Surrogate-model predictions

Formula & Symmetry & Case & Method & Remark & Result \\
\hline
α-Al2O3 & - & nearest-neighbour pair of an interstitial Cr atom and Hf substituting for Al & ML-estimated HSE06 & shallow levels aren't counted & position of the -1/-2 level above the VBM 7.83 eV \\
wurtzite GaN & - & single Mn interstitial adjacent to S on the N sublattice & ML-HSE06 & shallow levels aren't counted & thermodynamic +1/0 level above the valence band 3.2 eV \\
monoclinic HfO2 & P21/c & complex of the V_Hf defect and O on the Hf sublattice at nearest-neighbour separation & estimated HSE06 & shallow levels aren't counted & -4/-5 thermodynamic level (from VBM) 4.11 eV \\
monoclinic ZrO2 & - & nearest-neighbor pair of zinc substituting for zirconium and hafnium in place of one zirconium atom & ML-HSE06 & shallow levels aren't counted & -1/-2 level relative to the VBM 1.2 eV \\
HfZrO4 & Pc & extra Be atom between lattice sites paired with Re at a site normally held by Hf at nearest-neighbour distance, an ordered alloy & ML-HSE06 & shallow levels aren't counted & +1/-1 level relative to the VBM 4.42 eV \\
α-quartz SiO2 & - & Cd at a Si site next to a Li atom at an interstitial site & ML-estimated HSE06 & shallow levels aren't counted & 0/-1 thermodynamic level (from VBM) 1.8 eV \\
germanium & - & Ga replacing a Ge atom paired with substitutional Pd on the Ge sublattice & ML-predicted HSE06 & shallow levels aren't counted & transition level for 0/-1 relative to the VBM 0.33 eV \\
4H-SiC & - & empty C lattice site immediately neighbouring the P-on-C substitution & surrogate HSE06 & shallow levels aren't counted & E(0/-1) − E_VBM 2.23 eV \\